None of the values below was calculated or measured; each is a machine-learned estimate of what the named method would yield. Some random noise has been added.

The sequential binding energy (energy with which the preformed neutral cluster holds one further neutral interstitial) that ML-hybrid DFT (HSE06) assigns to an interstitial palladium atom bound to the vacancy-centred P2V cluster in diamond cubic Si (Fd-3m) is 3.5 eV.
The ML-hybrid DFT (HSE06) complex binding energy (energy cost of separating the pair) for neutral defects for vanadium on a lattice site complexed with barium on a lattice site in α-Ge is 2.3 eV.
For the association energy for neutral defects (positive = bound) for Ru at an interstitial site paired with Cl replacing O (Ru_i–Cl_O) in bromellite (beryllia), the ML-hybrid DFT (HSE06) value is about -0.9 eV.
At the ML-r2SCAN+rVV10 level, the relaxed separation work for an interface holding 6.7e14 atoms/cm² of nitrogen between Al3Sc(111) and IrO2(110) (remark: this method has passed no lab check, and failed one on pairs that react) is 4.26 J/m².
The ML-hybrid DFT (HSE06) value of the binding energy (positive if they attract) (between neutral defects) for Ru on W's site next to interstitial Pd in 2H-WSe2 (P63/mmc) is 1.2 eV.
Property: interstitial trapping energy (energy before capture minus energy after, neutral charge states throughout); system: the complex formed when one vanadium atom in an interstitial position joins a monovacancy with three B substituted in its first shell in diamond cubic Si (Fd-3m); ML-hybrid DFT (HSE06) value: about 3.7 eV.
ML-r2SCAN+rVV10 relaxed work of separation for Co(0001) bonded to SrO-terminated SrTiO3(001) with 13.2 atoms/nm² of oxygen in between (remark: this method failed a lab check: a work of adhesion's change between two substrates): 0.7 J/m².
For Pd(001) on corundum-structured Al2O3(11-20) with 9.8 fluorine atoms per square nanometre between them (remark: this method failed a lab check: a work of adhesion's change between two substrates), the ML-r2SCAN+rVV10 work of separation (relaxed, with the impurity staying on whichever surface gives the lower energy) is about 2.7 J/m².
We report the ML-DFT (r2SCAN) best-site segregation energy (interface minus semiconductor interior) for the amorphous Al0.6Si0.4O1.7/Si(001) interface with carbon substituting for Si (remark: an idealized interface; a learned potential made the glass) as about -0.5 eV.
With the ML-DFT (r2SCAN) functional, the best-site segregation energy (interface minus semiconductor interior) for the CoSi/Si(111) interface with one copper atom in an interstitial position (remark: an idealized interface) works out to about -1.4 eV.
For the interstitial detachment energy (cost of moving the added interstitial far from the cluster, all species neutral) of the complex formed when a single sulfur interstitial joins the B3V complex in diamond-cubic Ge (Fd-3m), ML-hybrid DFT (HSE06) yields 4.3 eV.
